Surrogate-model predictions

diamond-cubic Ge (Fd-3m), aluminum atom occupying a germanium site paired with indium replacing a germanium atom | estimated HSE06 (remark: shallow levels aren't counted) | ε(0/-1) − E_V 0.15 eV
alpha-Al2O3, C on O's site next to interstitial O | ML-predicted HSE06 (remark: shallow levels aren't counted) | +6/+4 charge-state transition energy above the VBM 0.3 eV
monoclinic HfO2 (P21/c), 1NN complex of substitutional W on the Hf site with the Hf interstitial | ML-predicted HSE06 (remark: shallow levels aren't counted) | ε(-2/-4) above the valence band maximum 5.67 eV
cuprite Cu2O, complex of C at an O site and O on the Cu site | ML-HSE06 (remark: shallow levels aren't counted) | location of ε(+2/+1) above the valence band edge 0.15 eV
α-GaN, V_N-C_i pair | surrogate HSE06 (remark: shallow levels aren't counted) | (+1/0) level measured from the valence band maximum 2.32 eV
zinc-blende GaAs, complex of Sn occupying one Ga site and the As_Ga substitutional defect at nearest-neighbour separation | ML-estimated HSE06 (remark: shallow levels aren't counted) | transition level for +2/+1 relative to the VBM 0.49 eV
diamond cubic Si (Fd-3m), Hf substituting for Si and an extra Ni atom between lattice sites side by side | ML-HSE06 (remark: shallow levels aren't counted) | (+1/0) level measured from the valence band maximum 0.2 eV
hexagonal La2O3, 1NN complex of the Li-on-La substitution with one Be atom in place of a host La atom | surrogate HSE06 (remark: shallow levels aren't counted) | (0/-1) level measured from the valence band maximum 1.3 eV
bixbyite In2O3, complex of a nitrogen atom occupying an oxygen site and silicon in place of one oxygen atom | ML-estimated HSE06 (remark: shallow levels aren't counted) | ε(+5/+3) above the valence band maximum 1.35 eV
alpha-quartz SiO2 (P3221), nearest-neighbor pair of a carbon atom at an interstitial site and a boron atom occupying a silicon site | ML-predicted HSE06 (remark: shallow levels aren't counted) | transition level above valence band (0/-1) 5.36 eV
zinc-blende InP (F-43m), Sb on In's site next to interstitial Cu | ML-estimated HSE06 (remark: shallow levels aren't counted) | energy of the +2/+1 transition above the valence band top 1.1 eV
rock-salt MgO, Sn_Mg substitutional defect in the first coordination shell of Ga occupying one Mg site | ML-predicted HSE06 (remark: shallow levels aren't counted) | E(+3/+1) − E_VBM 4.08 eV